Rough figures, taken from calculations and perturbed at random

Task: estimate the approximate HSE result for Ga_Hf–N_O in monoclinic ordered Hf₀.₅Zr₀.₅O₂ (No. 7) (ordered alloy structure).
Answer: Eb (Ga_Hf′ + N_O••• → (Ga_Hf–N_O)••, positive = bound) 1.71 eV

Task: estimate the approximate HSE result for Al on Hf's site next to F on O's site in HfO2 (Pca21) (remark: the host may rearrange around Al_Hf–F_O(+2); the host may rearrange around Al_Hf(+1)).
Answer: Eb (Al_Hf• + F_O• → (Al_Hf–F_O)••, positive = bound) -0.18 eV

Task: estimate the approximate HSE result for Au_Si–Ge_Si in diamond cubic Si.
Answer: Eb (EF at the VBM, positive = bound) 0.13 eV

Q: What does approximate HSE give for N_Se–N_Se in 2H-WSe₂ (No. 194) (remark: N_Se–N_Se(-2) has its parts in two layers)?
A: The Eb (N_Se′ + N_Se′ → (N_Se–N_Se)′′, positive = bound) is -0.26 eV.

Q: What does approximate HSE give for N_P–Si_In in zinc blende InP (No. 216)?
A: The Eb (EF at midgap, positive = bound) is -0.06 eV.

Q: What does approximate HSE give for N_O–Si_Zn in wurtzite ZnO (No. 186)?
A: The Eb (neutral defects, positive = bound) is 3.22 eV.

Q: What does approximate HSE give for Sc_Ti–Vac_O in tetragonal SrTiO₃ (No. 140) (remark: sensitive to the host's soft mode; the perfect host can distort, which the reference lacks)?
A: The Eb (Sc_Ti′ + Vac_O•• → (Sc_Ti–Vac_O)•, positive = bound) is -0.38 eV.

Q: What does approximate HSE give for Be_Ga–Cl_O in monoclinic Ga₂O₃?
A: The Eb (neutral defects, positive = bound) is 4.43 eV.

Q: What does approximate HSE give for C_Ga–Nᵢ in wurtzite GaN (No. 186)?
A: The Eb (C_Ga• + Nᵢ× → (C_Ga–Nᵢ)•, positive = bound) is 2.33 eV.

Task: estimate the approximate HSE result for Ga_In–Fᵢ in bixbyite In₂O₃ (No. 206) (remark: Ga_In–F_i(+2) can rearrange into a lower defect; Ga_In–F_i can rearrange into a lower defect; F_i(+1) can rearrange into a lower defect; F_i can rearrange into a lower defect).
Answer: Eb (Fermi level at the host's own trapped hole's level, positive = bound) 0.51 eV

Task: estimate the approximate HSE result for C on Al's site next to La on Al's site in α-Al2O3 (R-3c).
Answer: Eb (neutral defects, positive = bound) 1.22 eV

Q: What does approximate HSE give for P_Si–Vac_C in 4H-SiC?
A: The Eb (neutral defects, positive = bound) is 1.6 eV.

Task: estimate the approximate HSE result for B_C–Cᵢ in diamond (C).
Answer: Eb (B_C′ + Cᵢ• → (B_C–Cᵢ)×, positive = bound) 1.89 eV

Task: estimate the approximate HSE result for B_Al–Vac_Al in wurtzite AlN (No. 186) (remark: B_Al–v_Al can rearrange into a lower defect; v_Al can rearrange into a lower defect).
Answer: Eb (B_Al× + Vac_Al′ → (B_Al–Vac_Al)′, positive = bound) 0.21 eV

Q: What does approximate HSE give for Ga_Sn–Zn_Sn in cassiterite (SnO₂) (remark: the host may rearrange around Ga_Sn–Zn_Sn(0))?
A: The Eb (Ga_Sn× + Zn_Sn× → (Ga_Sn–Zn_Sn)×, positive = bound) is 1.24 eV.

Q: What does approximate HSE give for C_As–Te_As in zinc blende AlAs?
A: The Eb (EF at the CBM, positive = bound) is 0.28 eV.